compound	case	method	formation enthalpy [eV]
wurtz-kesterite Ag2FeS4Si	point defect V_S[0], S-rich limit	ML-r²SCAN+rVV10	2.63